Machine-learning estimates, not calculations

m-HfO2, Re_Hf-Zr_Hf pair by surrogate HSE06 (remark: shallow levels aren't counted) → (2-/3-) triple acceptor level above the valence band 5.65 eV
4H-SiC, Ga_Si-Mg_C pair by surrogate HSE06 (remark: shallow levels aren't counted) → (2+/+) double donor level above the valence band 0.45 eV
low quartz (SiO2), Se_O-V_O pair by estimated HSE06 (remark: shallow levels aren't counted) → acceptor ionization energy (0/-) 7.38 eV
theta-Al2O3, As_Al-V_O pair by ML-predicted HSE06 (remark: shallow levels aren't counted) → (4+/2+) transition level above the valence band 1.46 eV
monoclinic ZrO2 (space group P21/c), Ba_Zr-C_O pair by estimated HSE06 (remark: shallow levels aren't counted) → (6+/4+) transition level above the valence band 0.6 eV